At the ML-r²SCAN+rVV10 level, monoclinic AlTlSe2 in C2/c, monoclinic shows a bulk elastic modulus of 28.2 GPa.
According to ML-r2SCAN, orthorhombic Sc8Al6SbAu2 in Pna21, orthorhombic has a bulk elastic modulus of 87 GPa.
According to ML-PBEsol, hexagonal Co6Si2B in P-62m, hexagonal has a bulk elastic modulus of 248 GPa.
At the ML-r²SCAN+rVV10 level, monoclinic LaNaK2Br6 in P21/c, monoclinic shows a bulk elastic modulus of 17.8 GPa.